Properties predicted by machine learning (not first-principles results):

Crystal, Space group, System, Functional, Remark, Result
Mg1 S4 Zn3, "P-43m, No. 215", zinc-site tantalum (Ta_Zn), ML-r²SCAN with HSE06 band edges, further charges may be stable, transition level above valence band (0/-1) 3.48 eV
Hf2Pt, I4/mcm, -, ML-r2SCAN, -, phonon-limited resistivity at 300 K 111 μΩ cm
Ca2 Cu3 O5, "Cmmm, No. 65", "calcium vacancy (V_Ca) diffusion, ion charge: 2, path: the easiest", ML-r²SCAN on a learned potential's paths, -, migration barrier 1.89 eV
GaSe monolayer on a HfSiS electrode, -, -, ML-r²SCAN+rVV10 with HSE06 band edges, this method failed a lab check, electron barrier 1.40 eV
amorphous As54Al46 oxynitride with 38% N, -, -, ML-r2SCAN, a learned potential made the glass, formation energy -1.80 eV/atom
PtAu2Bi4, R-3m, -, ML-r²SCAN+rVV10, -, plasma frequency 6.05 eV
Ge1 N1 O2 Ta1, "P31, No. 144", -, ML-r2SCAN, -, electronic permittivity by r2SCAN 6.47
amorphous Si-Mg-Y-O (cation ratio Si:Mg:Y = 59:21:20), -, -, ML-r2SCAN, a learned potential made the glass, formation energy -3.11 eV/atom
As1 Ge1 Se2, "P4/mmm, No. 123", -, "ML-r²SCAN+rVV10, from the Fermi surface", -, mean plasma frequency 6.62 eV
C1 Sn1 V3, "Cmcm, No. 63", -, ML-r2SCAN, -, bulk modulus 150 GPa
Hg1 I3 In1, "Cmcm, No. 63", -, ML-r²SCAN+rVV10, -, mean electron mass 0.42 m_e
Bi3 O2 S3, "I4/mmm, No. 139", interstitial hydrogen atom (H_i), "an ML model of the study of a defect (r²SCAN+rVV10, against HSE06's band edges)", further charges may be stable, "defect's formation energy in mid-gap, under the growth that favours it 0.82 eV"
Co4 Cr5 O19, "P-1, No. 2", "(112) surface, from the bulk band edges", ML-r²SCAN+U, -, ionization energy 7.50 eV
Co2 Fe3 Y1, "Amm2, No. 38", -, ML-r2SCAN, -, plasma frequency 3.54 eV
amorphous Te-Sr-O (cation ratio Te:Sr = 61:39), -, -, ML-r²SCAN+rVV10, a learned potential made the glass, density 5.06 g/cm³
"F-43m NbFeSb(110) on F-43m InP(111)B, fit 2", -, -, ML-r²SCAN+rVV10, this method failed a lab check, work of separation 2.40 J/m²